Crystal  Space group  Functional  Result
Co3Cs2S4  Ibam, no. 72  ML-HSE06 with spin-orbit coupling where it matters, averaged at 300 K, over all directions  average hole effective mass (HSE06) 3.17 mₑ
Ge6H8P2O6  P-1, no. 2  ML-r2SCAN+rVV10  hole mass 2.29 mₑ
C14H12InBr5O8  Aea2, no. 41  ML-r2SCAN+rVV10  hole mass 6.8 mₑ
W3Sc2N6  R3, no. 146  ML-r2SCAN  hole mass 0.66 mₑ